Surrogate-model predictions

Within ML-estimated r2SCAN+rVV10, a ZrB$_2$(10$\bar{1}$1)/PtSn$_2$(110) junction is found to have a work of separation of 2.2 J m-2.
a Zr$_5$Al$_3$C(0001)/CoAl(111) junction was studied in ML-estimated r2SCAN+rVV10, where its work of separation equals 4.9 J m-2.
Within ML-estimated r2SCAN+rVV10, an Y$_4$C$_5$(100)/TiO$_2$(112) (I4$_1$/amd) junction (remark: this method failed a lab check: work of separation) is found to have a work of separation of 1.6 J m-2.
a Ti(10$\bar{1}$1)/KMgH$_3$(110) junction was studied in ML-estimated r2SCAN+rVV10 (remark: this method failed a lab check: work of separation), where its work of separation equals 1.8 J m-2.
Within ML-estimated r2SCAN+rVV10, a LaZn(110)/rhombohedral LaAlO$_3$(10$\bar{1}$1) junction (remark: this method failed a lab check: work of separation) is found to have a work of separation of 1.7 J m-2.
a TiN(100)/Cd(10$\bar{1}$1) junction was studied in ML-estimated r2SCAN+rVV10, where its work of separation equals 1 J m-2.
Within ML-estimated r2SCAN+rVV10, a Li$_2$Te(111)/CaGeN$_2$(001) junction is found to have a work of separation of 0.8 J m-2.
Within ML-estimated r2SCAN+rVV10, a NaO(10$\bar{1}$0)/TiO$_2$(100) (P4$_2$/mnm) junction is found to have a work of separation of 1.2 J m-2.
Al(111) on ZrN(001) (rock salt structure) was studied in ML-estimated r2SCAN+rVV10 (remark: this method has passed no lab check, and failed one on pairs that react), where its work of separation equals 1.8 J m-2.
a Hf(10$\bar{1}$1)/MgBr$_2$(0001) junction was studied in ML-estimated r2SCAN+rVV10 (remark: this method failed a lab check: work of separation), where its work of separation equals 0.4 J m-2.
Within ML-estimated r2SCAN+rVV10, a LiGa(110)/TiO$_2$(110) (P4$_2$/mnm) junction (remark: this method failed a lab check: work of separation) is found to have a work of separation of 1.1 J m-2.
a ThGe(100)/ZrTe(10$\bar{1}$0) junction was studied in ML-estimated r2SCAN+rVV10, where its work of separation equals 0.8 J m-2.
Within ML-estimated r2SCAN+rVV10, a Ti$_4$O$_5$(001)/NaH(100) junction (remark: this method failed a lab check: work of separation) is found to have a work of separation of 1.2 J m-2.
the Cd(0001)/MnP-type PtSi(111) interface was studied in ML-estimated r2SCAN+rVV10 (remark: this method has passed no lab check, and failed one on pairs that react), where its work of separation equals 1.7 J m-2.
a Mo$_3$Si(110)/PdCoO$_2$(01$\bar{1}$2) junction was studied in ML-estimated r2SCAN+rVV10, where its work of separation equals 3.2 J m-2.
an Ir$_2$P(111)/SrGeTeO$_6$(0001) junction was studied in ML-estimated r2SCAN+rVV10 (remark: this method failed a lab check: work of separation), where its work of separation equals 0.5 J m-2.